Estimates, from a fitted model

compound | ML-estimated ionisation energy [eV]
MgCoGeAs$_3$: 5.12
ordered S$_{0.5}$Se$_{0.5}$Sn: 4.91
BaCa$_2$Sb$_2$: 3.89
PbBrCl: 7.65
Sr$_4$LiC$_3$Br$_3$N$_6$: 6.00
Se$_{0.9}$Yb$_{0.1}$: 5.58
EuSb3Br11: 6.17
ZrTe$_{1.4}$O$_{0.6}$: 5.37
Zn0.72Sn1.28N2 (space group P63mc): 5.69
La$_4$N$_2$Te$_2$O: 4.91
Rb$_2$Nd$_2$Y$_2$Te$_3$Se$_4$: 4.62
Ge$_6$H$_{18}$C$_3$Br$_9$N$_7$: 6.38
CH$_6$NZrCl$_3$: 7.41
K3Bi2Cl9: 7.41
SrMg2P2: 4.59
K$_2$AgBr$_3$: 6.32
La$_{1.39}$Y$_{0.61}$O$_3$: 5.46
BaZn$_{1.3}$Cd$_{0.7}$Sb$_2$: 4.19
SeCl$_2$: 7.27
ZrSe$_{1.63}$S$_{0.37}$: 6.36
GeH$_6$CNCl$_3$: 7.31
Al$_3$Tl$_4$As$_7$: 5.13
Cs2RbAl3Sb4: 2.66
La$_6$CrO$_{12}$: 5.60
K$_2$Tl$_9$HgBi$_6$I$_{31}$: 6.23
CdI: 6.08